Estimates for ideal, clean interfaces

| compound | functional | remark | work of separation [J/m²] |
|---|---|---|---|
| half-Heusler NbFeSb(100) with a hexagonal WC(10$\bar{1}$0) overlayer | estimated r2SCAN+rVV10 | this method failed a lab check: work of separation | 3.88 |
| KCl(110) with a Zn(0001) overlayer | estimated r2SCAN+rVV10 | this method failed a lab check: a work of adhesion's change between two substrates | 0.37 |
| trigonal SiO$_2$(10$\bar{1}$0) with an orthorhombic Ag$_2$GeO$_3$(010) overlayer | estimated r2SCAN+rVV10 | - | 2.3 |
| Fm-3m CaSe(100) on Fm-3m SrO(100) | estimated r2SCAN+rVV10 | - | 0.5 |
| cubic SrCl$_2$(111) with a CaF2-type NiSi$_2$(111) overlayer | estimated r2SCAN+rVV10 | this method failed a lab check: work of separation | 0.28 |
| Fm-3m Al(110) on P63/m AcCl3(10-10) | estimated r2SCAN+rVV10 | this method failed a lab check: work of separation | 0.25 |
| Fm-3m K2SiF6(111) on F-43m AlAs(110) | estimated r2SCAN+rVV10 | - | 0.17 |
| body-centered tetragonal Pa(101) with an A15 W(100) overlayer | estimated r2SCAN+rVV10 | - | 4.97 |
| cubic K$_2$Pt(110) with a cubic ZnS(110) overlayer | estimated r2SCAN+rVV10 | - | 0.84 |
| Cmcm Zr3AlN(001) on Fd-3m Si(111) | estimated r2SCAN+rVV10 | this method failed a lab check: work of separation | 2.98 |
| Pm-3m Po(100) on Pn-3m Ag2O(110) | estimated r2SCAN+rVV10 | this method failed a lab check: work of separation | 1.1 |
| Pm-3m LaMg(111) on Fm-3m CdF2(110) | estimated r2SCAN+rVV10 | this method failed a lab check: work of separation | 2.64 |
| tetragonal BaS$_3$(101) with an orthorhombic Rb$_2$Se$_3$(110) overlayer | estimated r2SCAN+rVV10 | - | 0.56 |
| W(110) on SrF2(111) (fluorite structure) | estimated r2SCAN+rVV10 | this method failed a lab check: a work of adhesion's change between two substrates | 0.62 |
| Pm-3n W(110) on Cmc21 K2S3(010) | estimated r2SCAN+rVV10 | this method failed a lab check: work of separation | 3.25 |
| tetragonal Sr$_4$As$_2$O(001) with a B1 HoN(100) overlayer | estimated r2SCAN+rVV10 | - | 0.8 |